1. BaYbGaMo4O16 (Immm): ML-DFT-r2SCAN mdh* 8.4 m_0
2. Ag2SnF6 (P-1): ML-DFT-r2SCAN mdh* 16.4 m_0